Estimates for ideal, clean interfaces

1. Pm-3m TbHg(110) on F-43m LiAlSi(110): surrogate r²SCAN+rVV10 (remark: this method failed a lab check: work of separation) ideal work of separation (W_sep) 1.69 J/m2